formula	space group	theory	predicted band gap [eV]
Al$_{4}$Rh$_{2}$O$_{9}$	P$\bar{3}$c1	ML-r2SCAN	2.24